Estimated by a model fitted to DFT

- NbAu2(10-10) [P6/mmm] with a Pt2Si(100) [I4/mmm] overlayer: ML-estimated r²SCAN+rVV10 work of separation 4 J/m²